ML estimates (not first-principles results)

Formula  Symmetry  Method  Poisson's ratio
BaVMo₂Se₃O₃  I4/mcm  ML-r²SCAN+U  0.271